Approximate values from a learned model for possibly hypothetical materials:

ML-r2SCAN meta-GGA run on Ga3Ru on amorphous ZrO2 (remark: a learned potential made the glass) finished: ideal work of separation with unrelaxed surfaces = 0.9 J/m2